Surrogate-model predictions

Crystal; Space group; Case; Functional; Result
Al2O3; R-3c; Au in interstitial configuration [+3], corundum; ML-HSE06; long-range migration barrier 2.69 eV
La2O3; P-3m1; interstitial Ni atoms in charge state +1, hexagonal; ML-predicted HSE06; long-range migration barrier 0.66 eV
SiC; F-43m; Mg_int, q = 0, 3C; ML-r2SCAN; kinetic barrier to long-range diffusion 1.91 eV
HfSiO4; I41/amd; interstitially diffusing Ru with charge +4, zircon-type; ML-predicted HSE06; energy barrier for diffusion (excluding formation) 1.43 eV